Rough figures, taken from calculations and perturbed at random.

Checked the approximate r²SCAN migration barrier for 3D diffusion for vacancy-mediated Sn diffusion on the Ag sublattice in silver and got about 0.33 eV.
The approximate r²SCAN value of the ΔEm for migration in the (0 0 1) plane for interstitial N diffusion in bulk 2H-tungsten diselenide (singly negative) is about 3.3 eV.
Our approximate HSE estimate of the migration barrier along [0 1 0] for vacancy-mediated Cl diffusion on the O sublattice in θ-alumina (triply positive) is about 2.32 eV.
Within approximate r²SCAN, the migration barrier for 3D diffusion for vacancy-mediated Mg diffusion on the Al sublattice in aluminum arsenide (net charge -4) (remark: The guest and the vacancy have formal charges of one sign, so they may repel, and be kept together only by the definition; In r2SCAN a form with the empty site further from the guest, or the host further rearranged, lies up to 0.3 eV below the lowest compact form; The r2SCAN search in 216 sites also met a path whose top is at only about 1.5 eV) comes to 2.3 eV.
Within approximate r²SCAN, the ΔEm for migration in the (0 0 1) plane for interstitial Ru diffusion in hexagonal boron nitride (doubly positive) comes to about 2.62 eV.
Approximate r²SCAN migration barrier along [1 -1 0] for Ru migration by the interstitial mechanism in SnO2 (P42/mnm, rutile, charge +3, unpaired electrons: 1) (remark: r2SCAN's barrier changed by -0.32 eV from the smaller supercell to the larger, so it may not be converged in the cell's size; If the spin changes on the way, to 3 unpaired electrons, the barrier in r2SCAN could be as low as 1.95 eV; If the spin changes on the way, to 3 unpaired electrons, the barrier in HSE06 could be as low as 2.03 eV): about 2.18 eV.
Note that the approximate HSE migration barrier for 3D diffusion for interstitial As diffusion in bixbyite scandium oxide (net charge +5) (remark: r2SCAN's barrier changed by -0.57 eV from the smaller supercell to the larger, so it may not be converged in the cell's size) is 1.66 eV.
The entry for interstitial B diffusion in bulk 2H-tungsten diselenide (singly negative) records the approximate r²SCAN ΔEm for migration in the (0 0 1) plane as about 1.78 eV.
Evaluating the migration barrier for 3D diffusion for vacancy-mediated Co diffusion on the Zr sublattice in rock salt zirconium nitride (remark: The lowest form has the vacancy as far from the guest as the definition allows, so they may repel, and be kept together only by the definition) with approximate r²SCAN gives about 2.97 eV.
The ΔEm for migration in the (0 0 1) plane for interstitial W diffusion in ordered zinc blende In₀.₅Ga₀.₅As (doubly positive, unpaired electrons: 2) (remark: The search reached its limit of time before it had tried every likely hop, so a lower path is likelier than usual; If the spin changes on the way, to 4 unpaired electrons, the barrier in HSE06 could be as low as 0.90 eV), according to approximate HSE, is 0.6 eV.
System: interstitial Mg diffusion in bulk 2H-molybdenum disulfide (doubly positive); functional: approximate HSE; ΔEm for migration in the (0 0 1) plane: 1.0 eV.
The table lists the approximate HSE migration barrier for 3D diffusion for interstitial Br diffusion in ordered zinc blende Si₀.₅Ge₀.₅ (singly negative) as about 1.52 eV.
The predicted migration barrier for 3D diffusion for vacancy-mediated O diffusion on the N sublattice in zinc blende boron nitride (doubly positive) (remark: The guest and the vacancy have formal charges of one sign, so they may repel, and be kept together only by the definition), using approximate r²SCAN, is about 7.1 eV.
The approximate HSE result for the migration barrier for 3D diffusion of In migration by the interstitial mechanism in Y2O3 (Ia-3, bixbyite, charge +3) is about 1.61 eV.
Entry for Al migration by the interstitial mechanism in GeO2 (P42/mnm, rutile, charge +3): approximate HSE migration barrier along [0 0 1] = about 0.39 eV.
Approximate HSE puts the migration barrier along [0 1 0] for K migration by the interstitial mechanism in ZrO2 (P21/c, monoclinic, charge +1) at 2.09 eV.
If approximate r²SCAN is used for Zr migration by the interstitial mechanism in YOF (R-3m, rhombohedral, charge +4) (remark: In r2SCAN the search met a form with two or more host atoms on other elements' sites, 3.4 eV under the path's top; The lowest form's or the saddle's largest moves, in the smaller cell and then in HSE06, add up to over 0.8 Å, so HSE06's value is less sure), the resulting ΔEm for migration in the (0 0 1) plane is about 3.2 eV.
For the migration barrier along [1 0 1] for vacancy-mediated In diffusion on the Ti sublattice in C54 titanium disilicide, the approximate r²SCAN value is 4.14 eV.
